{"formula": "Ca2Sc2Hf2O9", "sg": "Pbcn", "case": "Hf on Ca's site", "xc": "ML-r2SCAN with HSE06 band edges", "remark": "further charges may be stable", "transition level above valence band (+1/0) [eV]": 5.35}
{"formula": "AcCl3", "sg": "P63/m", "case": "Se on Cl's site", "xc": "ML-r2SCAN+rVV10 with HSE06 band edges", "remark": "further charges may be stable", "transition level above valence band (+1/0) [eV]": 2.02}
{"formula": "ordered MoSe₀.₅S₁.₅", "sg": "P6̄m2, No. 187", "case": "vacant S site", "xc": "ML-r2SCAN+rVV10 with HSE06 band edges", "remark": "further charges may be stable", "transition level above valence band (+1/0) [eV]": 0.25}
{"formula": "Sn₃Sr₄O₁₀", "sg": "I4/mmm, No. 139", "case": "Sr self-interstitial", "xc": "ML-HSE06", "remark": "further charges may be stable", "transition level above valence band (+1/0) [eV]": 3.81}
{"formula": "EuSbO₂Cl", "sg": "Cmcm, No. 63", "case": "H interstitial", "xc": "ML-HSE06", "remark": "further charges may be stable", "transition level above valence band (+1/0) [eV]": 1.23}
{"formula": "SnTiCa₂Si₂O₁₀", "sg": "P1̄, No. 2", "case": "H interstitial", "xc": "ML-r2SCAN with HSE06 band edges", "remark": "further charges may be stable", "transition level above valence band (+1/0) [eV]": 3.84}
{"formula": "Cs2TiGa2PbO8", "sg": "P21", "case": "Br on O's site", "xc": "ML-r2SCAN with HSE06 band edges", "remark": "further charges may be stable", "transition level above valence band (+1/0) [eV]": 2.80}
{"formula": "AuMg2InS4", "sg": "I-42m", "case": "Au on Mg's site", "xc": "ML-DD-RSH-CAM", "remark": "further charges may be stable", "transition level above valence band (+1/0) [eV]": 0.85}